Surrogate-model predictions

- cubic diamond (carbon), (F_i–O_C) defect complex: ML-estimated HSE06 hybrid DFT E_b (isolated defects minus complex) for O_C[-1] + F_i[-1] -> (O_C–F_i)[-2] 1.05 eV
- wurtzite gallium nitride [P63mc], (Nb_Ga–La_Ga) defect complex: ML-estimated HSE06 hybrid DFT E_b (isolated defects minus complex) for La_Ga[0] + Nb_Ga[+2] -> (La_Ga–Nb_Ga)[+2] 0.33 eV